formula	functional	remark	result
BAs(110) with a Ca3PN(110) overlayer	ML-r²SCAN+rVV10 with HSE06 band edges	-	valence offset (film less substrate) 0.8 eV
ZrCr2–GaSb(110) interface	ML-r²SCAN with HSE06 band edges	this method failed a lab check	electron barrier 0.3 eV